Surrogate-model predictions

Crystal & Symmetry & System & Method & Result \\
\hline
cubic diamond (C) & - & F on C's site next to Sn on C's site & surrogate HSE06 & neutral-state association energy 4.18 eV \\
monoclinic ZrO2 & P21/c & Ba_Zr-Ta_Zr complex & ML-estimated HSE06 & binding energy (attraction positive) for Ba_Zr(-2) + Ta_Zr(0) → Ba_Zr–Ta_Zr(-2) 0.17 eV \\
bulk hexagonal BN & - & extra Na atom between lattice sites with B on the N sublattice as its nearest neighbour & estimated HSE06 & binding energy (Fermi level at the conduction band's bottom) 2.38 eV \\
fluorite CaF2 & - & extra, interstitial Cl atom next to an extra, interstitial F atom & ML-predicted HSE06 & binding energy (positive if they attract) (Cl_i(+1) + F_i(-1) → Cl_i–F_i(0)) 1.19 eV \\
monoclinic HfO2 & P21/c & Re on the Hf sublattice with a vacant Hf site as its nearest neighbour & surrogate HSE06 & Fermi-level-dependent binding energy at the host's own trapped hole's level -0.78 eV \\
θ-Al2O3 & - & F on the O sublattice directly beside La on the Al sublattice & ML-HSE06 & binding energy (positive if they attract) (between neutral defects) 0.97 eV \\
MgO & Fm-3m & complex of a carbon interstitial and a chromium atom at an interstitial site & ML-estimated HSE06 & binding energy (positive if they attract) (C_i(0) + Cr_i(+1) → C_i–Cr_i(+1)) 1.35 eV \\
quartz (SiO2) & P3221 & complex of a K interstitial and an extra, interstitial K atom & ML-HSE06 & binding energy evaluated at the valence band's top -0.95 eV \\
4H-SiC & P6₃mc, No. 186 & vanadium-for-Si substitution next to a vanadium-for-Si substitution & ML-predicted hybrid DFT (HSE06) & binding energy for n-type limit, E_F = E_c (energy released on pairing) -0.22 eV \\
bulk 2H-WS2 & - & 1NN complex of one Be atom in place of a host W atom with one O atom in an interstitial position & estimated HSE06 & pair binding energy at total charge -1 0.95 eV \\
β-Ga2O3 & - & Cl_i interstitial paired with interstitial F & ML-HSE06 & binding energy of the pair in charge state -1 0.51 eV \\
zinc-blende GaAs & - & complex of the As_Ga substitutional defect and the Ni_i defect at nearest-neighbour separation & ML-predicted HSE06 & reaction energy gain for As_Ga(+1) + Ni_i(0) → As_Ga–Ni_i(+1) 0.26 eV \\